Rough figures, taken from calculations and perturbed at random.

The grain boundary segregation energy per defect for a Σ3 (110) twist grain boundary in Cu with S at interstitial site 1, according to approximate r2SCAN (Ansatz, relaxing), is about -0.56 eV.
Modelling a Σ3(112) boundary in tungsten (3-fold cell) with F segregated to interstitial site 1, Si to interstitial site 3 and S to the tight substitutional site with approximate r2SCAN (Ansatz, on a learned potential's structure, mesh ang: 24, spin orbit: True), one finds that the grain boundary segregation energy per defect is about 0.14 eV.
Method: approximate DFT (r2SCAN); property: grain boundary segregation energy per defect; structure: a Σ3(112) grain boundary in Ir with H in hole 1 and Si for its tight atom; value: -0.36 eV.
Our approximate DFT (r2SCAN) estimate of the grain boundary segregation energy per defect for the Mo Σ5(310) GB with C_i (site 1) + O_i (site 2) + C_Mo (tight site) is -1.71 eV.
The approximate r2SCAN (Ansatz, on a learned potential's structure, mesh ang: 32) grain boundary segregation energy per defect for the Ru grain boundary on (10-11) with interstitial hole 2 occupied by O is -1.44 eV.
With the approximate r2SCAN (Ansatz, on a learned potential's structure, mesh ang: 32) functional, the grain boundary segregation energy per defect for a (10-12) GB in Ru with interstitial C at site 3 and S substituting for Ru at the compressed site works out to about -1.15 eV.
The entry for the Ru grain boundary on (11-21) with interstitial hole 1 occupied by C records the approximate r2SCAN (VASP, on a learned potential's structure, coarse mesh) grain boundary segregation energy per defect as -0.76 eV.
Within the approximate r2SCAN (VASP, on a learned potential's structure, cutoff ev: 450, mesh ang: 32, semicore: True) approximation, the grain boundary segregation energy per defect for a Σ13(510) grain boundary in Mo with its tight atom taken out takes the value about -2.7 eV.
The approximate r2SCAN (VASP, on a learned potential's structure, cutoff ev: 450, mesh ang: 32, semicore: True) value of the grain boundary segregation energy per defect for a Σ5(310) grain boundary in Mo with O in hole 1 is -1.61 eV.
With exchange and correlation described by approximate HSE06 (Ansatz, on a learned potential's structure, coarse mesh), the grain boundary segregation energy per defect for a Σ7 (123) CSL boundary in rhodium with solute O in interstitial void 2 is about -0.3 eV.
The predicted grain boundary segregation energy per defect for a (10-11) grain boundary in Ru with C at interstitial sites 1 and 3, using approximate r2SCAN (VASP, on a learned potential's structure, coarse mesh), is 0.0 eV.
Based on approximate r2SCAN (VASP, on a learned potential's structure, cutoff ev: 450, mesh ang: 32), the grain boundary segregation energy per defect for a Σ5 twist (100) grain boundary in Cu with S in hole 3 and its tight atom taken out is estimated at -1.1 eV.
